## crystalline Zr3AlC4 on amorphous Al2O3
ML-DFT (r2SCAN) results
remark: a learned potential made the glass; this method failed a lab check
metal gate effective work function: 3.5 eV

## OsZr on amorphous SiO2
ML-DFT (r2SCAN) results
remark: a learned potential made the glass; this method failed a lab check
metal gate effective work function: 3.6 eV

## crystalline V3ZrN4 on amorphous Al2O3
ML-DFT (r2SCAN) results
remark: a learned potential made the glass; this method failed a lab check
metal gate effective work function: 3.5 eV

## crystalline BiNbC2 gate electrode on a-SiO2
ML-DFT (r2SCAN) results
remark: a learned potential made the glass; this method failed a lab check
metal gate effective work function: 4.0 eV